{"formula": "Ni5Sb", "sg": "Cmmm", "xc": "ML-DFT-r2SCAN", "E(lowest non-FM order) − E(FM) [meV per magnetic atom]": 4}
{"formula": "Ra₇Rh(SnO₃)₆", "sg": "R3̄", "xc": "ML-DFT-r2SCAN", "elastic stiffness constant C11 [GPa]": 191}
{"formula": "Ti3(CrO4)4", "sg": "P21/c", "xc": "ML-r2SCAN+U", "energy difference from the first conduction band to the next with the same spin [eV]": 0.0}
{"formula": "K₃In₂I₅", "sg": "C2/m", "xc": "ML-r2SCAN+rVV10", "Debye sound velocity v_D [km s⁻¹]": 1.4}
{"formula": "MgLaAsTe", "sg": "R3m", "xc": "ML-DFT-HSE06", "electronic dipole polarizability [Å³ per formula unit]": 21}
{"formula": "YCo₂GeP", "sg": "I4mm", "xc": "ML-DFT-r2SCAN", "unscreened free-carrier plasma energy ħω_p [eV]": 4.3}
{"formula": "AcNb₃S₉", "sg": "Pa3̄", "xc": "ML-DFT-r2SCAN", "gap to the next-higher conduction band [eV]": 0.0}
{"formula": "Sr₂NiSb₄", "sg": "P4̄m2", "xc": "ML-r2SCAN+rVV10", "density of states at the Fermi energy including spin-orbit interaction [per eV per atom]": 0.56}
{"formula": "NP-LaPdSn", "xc": "ML-DFT-r2SCAN", "elastic stiffness constant C44 [GPa]": 38}
{"formula": "AgHg₂BS₄", "sg": "Pmn2₁", "case": "substitutional nickel impurity at the boron site", "xc": "ML-r2SCAN, against HSE06's band edges", "min(E_T − E_V, E_C − E_T) for the deepest defect level [eV]": 0.7}
{"formula": "Ta2Ni on Si(001)", "xc": "ML-r2SCAN with HSE06 band edges", "remark": "this method failed a lab check", "p-type Schottky barrier [eV]": 0.6}
{"formula": "GdScTeO₆", "sg": "P321", "case": "neutral vacant gadolinium site, Gd-rich", "xc": "ML-DFT-r2SCAN", "energy of formation with atoms fixed at their unrelaxed positions [eV]": 16}